Crystal  Symmetry  System  Functional  Remark  Result
monoclinic SrZnAs2O7  P21/c, No. 14  -  ML-r²SCAN  -  energy of formation -1.90 eV/atom
junction between SiGe (Ge content 21.875%) and Al0.9375Ga0.0625As0.5625P0.4375, (001) orientation, at the in-plane lattice constant of GaAs  -  -  ML-HSE06 + SOC  this method failed a lab check  electron barrier from the first layer into the second 0.31 eV
amorphous SiO2/HfO2 with an oxide layer of 75% Na and 25% Lu  -  -  ML-r²SCAN  a learned potential made the glass; this method failed a lab check; the HfO2 is largely crystalline  threshold shift -1.337 V
hexagonal Ti4Al13V5B40 (titanium aluminum vanadium boride)  P-6m2, No. 187  -  ML-r²SCAN  -  phonon-limited resistivity at 300 K 15.2 μΩ cm
Rb3AtBrF  Cm  -  ML-r2SCAN+rVV10  -  hole mass 3.5 m_e
orthorhombic InSi6 (indium silicide)  Cmmm, No. 65  (100) surface  ML-RPBE  -  adsorption energy of H by RPBE -0.46 eV
orthorhombic Ag2Zr(SeO3)2F2  Cmce, No. 64  N_{O}  ML-r2SCAN with HSE06 band edges  further charges may be stable  transition level above valence band (+1/0) 0.60 eV
Ta(110)/orthorhombic perovskite-structured CaTiO3(001)  -  -  ML-r2SCAN+rVV10 with HSE06 band edges  -  electron barrier -0.01 eV
a-Al2O3 covered by crystalline Cu3Ga, with 4.5 interfacial O atoms per nm²  -  -  ML-r²SCAN  a learned potential made the glass  unrelaxed work of separation 2.49 J/m²
a-HfO2 covered by largely disordered Al3Hf  -  -  ML-r²SCAN  a learned potential made the glass; this method failed a lab check  effective work function 3.55 eV
rhombohedral intermetallic YMg3Bi3  R-3, No. 148  v_{Bi}  ML-DD-RSH-CAM  further charges may be stable  transition level above valence band (+1/0) 0.70 eV
IrTe2 on CdZnTe2(001)  -  -  ML-r2SCAN with HSE06 band edges  this method failed a lab check  electron barrier 1.09 eV
orthorhombic Ag3GaI4 (silver gallium iodide)  Pmna, No. 53  -  ML-r2SCAN+rVV10  -  shear modulus 6.0 GPa
a-HfO2 covered by Mo3Mn  -  -  ML-r²SCAN  a learned potential made the glass; this method failed a lab check  effective work function 3.85 eV
junction between CdTe and In0.1875Al0.3125Ga0.5Sb, (001) orientation, at the in-plane lattice constant of In0.875Al0.125Sb  -  -  ML-HSE06 + SOC  this method failed a lab check  hole barrier from the first layer into the second -0.72 eV
hexagonal La  P63/mmc, No. 194  Hf in dilute solid solution  ML-r²SCAN  -  heat of solution from its element 0.80 eV
ScPd3(100)/KMgF3(110) interface, fit 2  -  -  ML-r2SCAN+rVV10  this method failed a lab check  work of separation 0.91 J/m²
Rh(100) contact to MoTe2 monolayer  -  -  ML-r2SCAN+rVV10 with HSE06 band edges  this method failed a lab check  electron barrier 0.79 eV
Gd/AlP(110) stack  -  -  ML-r²SCAN  -  interface energy -2.12 J/m²
boron zirconium aluminum oxynitride glass (Zr/(B+Zr+Al) = 0.42, Al/(B+Zr+Al) = 0.08, N/(N+O) = 0.34)  -  -  ML-r2SCAN+rVV10  a learned potential made the glass  Young's modulus 113 GPa
monoclinic Ag2ZnGeS4  Pc, No. 7  N_{S}  ML-HSE  further charges may be stable  transition level above valence band (+1/0) 0.08 eV
Ge0.3Si0.08Te0.24Se0.38 glass  -  -  ML-HSE  a learned potential made the glass  estimated gap without tail states 1.73 eV
monoclinic Rb2Zn3S4 (rubidium zinc sulfide)  C2/c, No. 15  -  ML-G0W0 with spin-orbit coupling  -  estimated band gap 4.17 eV
monoclinic intermetallic YAu2Zn3 (31-1) surface  C2/m, No. 12  -  an ML model of the study of adsorption in HSE06+D4 (starting from r2SCAN's structures)  -  adsorption energy of OH by HSE06+D4 -1.44 eV